A fitted model's guesses for possibly hypothetical materials

CaYPdGa (space group F-43m)
functional: ML-r²SCAN
remark: without LO-TO splitting
highest phonon wavenumber at q = 0 (without LO–TO splitting): 185 cm^-1

SnNi2S4 (space group I-42m)
functional: ML-r²SCAN
remark: without LO-TO splitting
highest phonon wavenumber at q = 0 (without LO–TO splitting): 363 cm^-1

HfZnSr2S5 (space group Cmc2_1)
functional: ML-HSEsol
remark: without LO-TO splitting
highest phonon wavenumber at q = 0 (without LO–TO splitting): 382 cm^-1

ZnCs2Cl4 (space group Pnma)
functional: ML-r2SCAN+rVV10
remark: without LO-TO splitting
highest phonon wavenumber at q = 0 (without LO–TO splitting): 317 cm^-1

Tl2BaCu(NO2)6 (space group Fmmm)
functional: ML-r²SCAN
remark: without LO-TO splitting
highest phonon wavenumber at q = 0 (without LO–TO splitting): 1461 cm^-1

BiAgSiS4 (space group I-4)
functional: ML-r²SCAN
remark: without LO-TO splitting
highest phonon wavenumber at q = 0 (without LO–TO splitting): 524 cm^-1

Ni3Mn8SrO12 (space group Cmc2_1)
functional: ML-PBEsol+U
remark: without LO-TO splitting
highest phonon wavenumber at q = 0 (without LO–TO splitting): 599 cm^-1

Ho2Rb3XeBr11 (space group Pc)
functional: ML-r2SCAN+rVV10
remark: without LO-TO splitting
highest phonon wavenumber at q = 0 (without LO–TO splitting): 216 cm^-1

Al2InSb3 (space group Imm2)
functional: ML-r2SCAN+rVV10
remark: without LO-TO splitting
highest phonon wavenumber at q = 0 (without LO–TO splitting): 322 cm^-1

CsH3F4 (space group Pmm2)
functional: ML-r²SCAN
remark: without LO-TO splitting
highest phonon wavenumber at q = 0 (without LO–TO splitting): 2519 cm^-1

Na8As2Te (space group P-4m2)
functional: ML-r2SCAN+rVV10
remark: without LO-TO splitting
highest phonon wavenumber at q = 0 (without LO–TO splitting): 225 cm^-1

CoBr2·H2O (space group Pna2_1)
functional: ML-r2SCAN+U+rVV10
remark: without LO-TO splitting
highest phonon wavenumber at q = 0 (without LO–TO splitting): 3604 cm^-1

ordered K0.25Na2.75SbF6 (space group P1)
functional: ML-r²SCAN
remark: without LO-TO splitting
highest phonon wavenumber at q = 0 (without LO–TO splitting): 530 cm^-1

La2CaS4 (space group P1)
functional: ML-r2SCAN+rVV10
remark: without LO-TO splitting
highest phonon wavenumber at q = 0 (without LO–TO splitting): 305 cm^-1

CaMn2O5 (space group Pnma)
functional: ML-r²SCAN
remark: without LO-TO splitting
highest phonon wavenumber at q = 0 (without LO–TO splitting): 796 cm^-1

YOHS (space group C2/c)
functional: ML-r²SCAN
remark: without LO-TO splitting
highest phonon wavenumber at q = 0 (without LO–TO splitting): 3232 cm^-1

IrScF6 (space group R-3)
functional: ML-r²SCAN
remark: without LO-TO splitting
highest phonon wavenumber at q = 0 (without LO–TO splitting): 636 cm^-1

ZrRuP (space group Pnma)
functional: ML-r²SCAN
remark: without LO-TO splitting
highest phonon wavenumber at q = 0 (without LO–TO splitting): 374 cm^-1

ordered BeSe0.75Te0.25 (space group P-43m)
functional: ML-r2SCANh
remark: without LO-TO splitting
highest phonon wavenumber at q = 0 (without LO–TO splitting): 574 cm^-1

Cu2Sr2SSeF2 (space group P4mm)
functional: ML-r²SCAN
remark: without LO-TO splitting
highest phonon wavenumber at q = 0 (without LO–TO splitting): 324 cm^-1

La4InSbAuO7 (space group C2/c)
functional: ML-r²SCAN
remark: without LO-TO splitting
highest phonon wavenumber at q = 0 (without LO–TO splitting): 564 cm^-1

Bi2HoO4Br (space group P4/mmm)
functional: ML-r²SCAN
remark: without LO-TO splitting
highest phonon wavenumber at q = 0 (without LO–TO splitting): 545 cm^-1

ordered Ta0.5Nb0.5GaGe (space group I4_1/amd)
functional: ML-r²SCAN
remark: without LO-TO splitting
highest phonon wavenumber at q = 0 (without LO–TO splitting): 275 cm^-1

CdBr2 (space group P3m1)
functional: ML-r2SCAN+rVV10
remark: without LO-TO splitting
highest phonon wavenumber at q = 0 (without LO–TO splitting): 175 cm^-1